Estimates from a network trained on simulations (not calculations)

ML-r2SCAN + spin-orbit coupling run on TcAu₇HgSb₇F₄₈ in P1, No. 1 finished: k-linear spin-splitting coefficient of the valence band = 0.0989 eV Å
ML-r2SCAN + spin-orbit coupling run on V₄Sr₅O₁₅ in P-3m1, No. 164 finished: k-linear spin-splitting coefficient of the valence band = 0.0000 eV Å
ML-r2SCAN + spin-orbit coupling run on SbC₂H₆TeBr₅ in Cmc2₁, No. 36 finished: k-linear spin-splitting coefficient of the valence band = 0.2621 eV Å
ML-r2SCAN + spin-orbit coupling run on C26H14At2N2O4 in P2/m finished: k-linear spin-splitting coefficient of the valence band = 0.0000 eV Å
ML-r2SCAN + spin-orbit coupling run on Pa₂HgO₆ in P-3m1, No. 164 finished: k-linear spin-splitting coefficient of the valence band = 0.0000 eV Å
ML-r2SCAN + spin-orbit coupling run on AuNaSr₂O₄ in C2/m, No. 12 finished: k-linear spin-splitting coefficient of the valence band = 0.0000 eV Å
ML-r2SCAN + spin-orbit coupling run on CdAg₂SiTeS₃ in Cm, No. 8 finished: k-linear spin-splitting coefficient of the valence band = 0.2716 eV Å
ML-r2SCAN + spin-orbit coupling run on CdPO₃F in P2₁/c, No. 14 finished: k-linear spin-splitting coefficient of the valence band = 0.0000 eV Å
ML-r2SCAN + spin-orbit coupling run on BGa(PO4)2 in C2/m finished: k-linear spin-splitting coefficient of the valence band = 0.0000 eV Å
ML-r2SCAN + spin-orbit coupling run on KBrF₆ in P6₃mc, No. 186 finished: k-linear spin-splitting coefficient of the valence band = 0.0598 eV Å
ML-r2SCAN + spin-orbit coupling run on TlGaBr4 in R-3 finished: k-linear spin-splitting coefficient of the valence band = 0.0000 eV Å
ML-r2SCAN + spin-orbit coupling run on Re₂BaO₈ in C2, No. 5 finished: k-linear spin-splitting coefficient of the valence band = 0.0620 eV Å
ML-r2SCAN + spin-orbit coupling run on Bi₂NiCd₂Hf₂O₁₁ in Cmcm, No. 63 finished: k-linear spin-splitting coefficient of the valence band = 0.0000 eV Å
ML-r2SCAN + spin-orbit coupling run on ordered KAl₀.₂₅Ga₀.₇₅Ag₂F₆ in R-3, No. 148 finished: k-linear spin-splitting coefficient of the valence band = 0.0000 eV Å
ML-r2SCAN + spin-orbit coupling run on Ge2SiN4 in P21/m finished: k-linear spin-splitting coefficient of the valence band = 0.0000 eV Å
ML-r2SCAN + spin-orbit coupling run on AcLaAg₂Te₄ in P2/m, No. 10 finished: k-linear spin-splitting coefficient of the valence band = 0.0000 eV Å